crystal, symmetry, method, volumetric mass density [g/cm³]
Be9Se2Cl2O6, C2/m, ML-r2SCAN+rVV10, 3.00